ML-r²SCAN+rVV10 with HSE06 band edges gives Fm-3m ZrN(100) on F-43m ScNiBi(100) (remark: this method failed a lab check) an electron injection barrier of 0.13 eV.
ML-r²SCAN+rVV10 with HSE06 band edges gives a hexagonal Ti$_2$InN (0001)/rhombohedral YOF (0001) stack (remark: this method failed a lab check) an electron injection barrier of 1.78 eV.
ML-r²SCAN+rVV10 with HSE06 band edges predicts that a hexagonal Mo$_2$GaC (0001)/cubic BN (110) stack (remark: this method failed a lab check) has an electron injection barrier of 3.15 eV.
ML-r²SCAN+rVV10 with HSE06 band edges predicts that a TiSi$_2$ (111) [Fddd]/orthorhombic perovskite YScO$_3$ (110) stack (remark: this method failed a lab check) has an electron injection barrier of 2.52 eV.
ML-r²SCAN+rVV10 with HSE06 band edges gives a body-centered cubic V (100)/orthorhombic SrSnO$_3$ (010) stack (remark: this method failed a lab check) an electron injection barrier of -0.01 eV.
ML-r²SCAN+rVV10 with HSE06 band edges predicts that a trigonal ZrTe$_2$ (0001)/NaCl-type TbN (100) stack (remark: this method failed a lab check; 4f levels left out) has an electron injection barrier of 0.47 eV.
ML-r²SCAN+rVV10 with HSE06 band edges gives a fcc Cu (100)/cubic Ge (111) stack (remark: this method failed a lab check) an electron injection barrier of 0.69 eV.
ML-r²SCAN+rVV10 with HSE06 band edges gives a monoclinic Ir$_4$Si$_5$ (100)/α-NaFeO2-type KBiS$_2$ (10-14) stack (remark: this method failed a lab check) an electron injection barrier of -0.10 eV.
ML-r²SCAN+rVV10 with HSE06 band edges predicts that a monoclinic MoO$_2$ (10-1)/orthorhombic MoO$_3$ (100) stack (remark: this method failed a lab check) has an electron injection barrier of 0.30 eV.
ML-r²SCAN+rVV10 with HSE06 band edges gives a hexagonal Hf$_5$Al$_3$N (10-10)/cubic ZrOS (110) stack (remark: this method failed a lab check) an electron injection barrier of 0.56 eV.
ML-r²SCAN+rVV10 with HSE06 band edges predicts that a hexagonal Ti (0001)/rhombohedral InGaZnO$_4$ (11-20) stack (remark: this method failed a lab check) has an electron injection barrier of -0.21 eV.
ML-r²SCAN+rVV10 with HSE06 band edges gives a trigonal ZrTe$_2$ (0001)/B2 TlCl (110) stack (remark: this method failed a lab check) an electron injection barrier of 1.35 eV.
ML-r²SCAN+rVV10 with HSE06 band edges predicts that a cubic HoTl (110)/orthorhombic Ge$_2$ON$_2$ (110) stack, fit 2 (remark: this method failed a lab check; 4f levels left out) has an electron injection barrier of 1.01 eV.
ML-r²SCAN+rVV10 with HSE06 band edges predicts that a hexagonal WN (0001)/monoclinic GdNbO$_4$ (010) stack (remark: this method failed a lab check; 4f levels left out) has an electron injection barrier of 0.96 eV.
ML-r²SCAN+rVV10 with HSE06 band edges gives Fm-3m Co(100) on Fd-3m MgSc2S4(100) (remark: this method failed a lab check) an electron injection barrier of 0.45 eV.
ML-r²SCAN+rVV10 with HSE06 band edges gives a C49 ZrSi$_2$ (010)/cubic PbSe (100) stack (remark: this method failed a lab check) an electron injection barrier of -0.28 eV.
ML-r²SCAN+rVV10 with HSE06 band edges gives a hexagonal Sr (0001)/half-Heusler YPtSb (110) stack (remark: this method failed a lab check) an electron injection barrier of 0.72 eV.
ML-r²SCAN+rVV10 with HSE06 band edges gives Pm-3m NbIr3(100) on I-42d SiO2(100), fit 2 (remark: this method failed a lab check) an electron injection barrier of 3.34 eV.
ML-r²SCAN+rVV10 with HSE06 band edges gives a NaCl-type TbAs (100)/orthorhombic Ba$_3$P$_4$ (100) stack (remark: this method failed a lab check; 4f levels left out) an electron injection barrier of 0.44 eV.
ML-r²SCAN+rVV10 with HSE06 band edges gives an orthorhombic ScGe (001)/cubic ZnSe (100) stack (remark: this method failed a lab check) an electron injection barrier of 0.98 eV.
ML-r²SCAN+rVV10 with HSE06 band edges gives Pm-3m BaMoO3(100) on Amm2 BaTiO3(100) (remark: this method failed a lab check) an electron injection barrier of 0.47 eV.
ML-r²SCAN+rVV10 with HSE06 band edges gives an orthorhombic PtSi (011)/cubic ZnS (100) stack (remark: this method failed a lab check) an electron injection barrier of 1.53 eV.
ML-r²SCAN+rVV10 with HSE06 band edges predicts that a face-centered cubic Au (111)/cubic CaF$_2$ (110) stack (remark: this method failed a lab check) has an electron injection barrier of 5.04 eV.
ML-r²SCAN+rVV10 with HSE06 band edges gives I4/mcm Mo5Si3(110) on I4/mmm Ba2HfS4(001) (remark: this method failed a lab check) an electron injection barrier of -0.79 eV.
ML-r²SCAN+rVV10 with HSE06 band edges gives I41md NbP(001) on Fm-3m BaS(100) (remark: this method failed a lab check) an electron injection barrier of 0.21 eV.
ML-r²SCAN+rVV10 with HSE06 band edges gives Fm-3m Ca(100) on I41/amd YVO4(100) (remark: this method failed a lab check) an electron injection barrier of 0.27 eV.
ML-r²SCAN+rVV10 with HSE06 band edges gives Cmcm YGe3(010) on Fm-3m BaO(100) (remark: this method failed a lab check) an electron injection barrier of 0.14 eV.
ML-r²SCAN+rVV10 with HSE06 band edges predicts that R-3m As(0001) on Fd-3m Y2Ti2O7(100) (remark: this method failed a lab check) has an electron injection barrier of 1.11 eV.
ML-r²SCAN+rVV10 with HSE06 band edges gives Fm-3m NbN(100) on F-43m ZnS(110) (remark: this method failed a lab check) an electron injection barrier of 1.16 eV.
ML-r²SCAN+rVV10 with HSE06 band edges gives Fd-3m PrMg2(100) on I-4 BPO4(100) (remark: this method failed a lab check; 4f levels left out) an electron injection barrier of 2.42 eV.
ML-r²SCAN+rVV10 with HSE06 band edges predicts that a tetragonal WSi$_2$ (001)/rhombohedral IrF$_3$ (01-12) stack (remark: this method failed a lab check) has an electron injection barrier of 2.32 eV.
ML-r²SCAN+rVV10 with HSE06 band edges predicts that a tetragonal TiSb$_2$ (112)/cubic GaP (110) stack (remark: this method failed a lab check) has an electron injection barrier of 1.26 eV.